PtTe₂/ML ZrSe₃ contact
functional: ML-r2SCAN+rVV10
work of separation without relaxation: 0.40 J/m2

TiTe₂/ML SnS contact
functional: ML-r2SCAN+rVV10
work of separation without relaxation: 0.33 J/m2

monolayer ZrS3 on Pd(100)
functional: ML-r2SCAN+rVV10
work of separation without relaxation: 2.33 J/m2

graphite/ML InSe contact
functional: ML-r2SCAN+rVV10
work of separation without relaxation: 0.26 J/m2

Co(101̄0)/ML arsenene contact
functional: ML-r2SCAN+rVV10
work of separation without relaxation: 2.03 J/m2

Nb₂CS₂/ML PdSe₂ contact
functional: ML-r2SCAN+rVV10
work of separation without relaxation: 0.31 J/m2

V(110)/ML ZrS₂ contact
functional: ML-r2SCAN+rVV10
work of separation without relaxation: 3.41 J/m2

ZrC(100)/ML BiOBr contact
functional: ML-r2SCAN+rVV10
work of separation without relaxation: 0.38 J/m2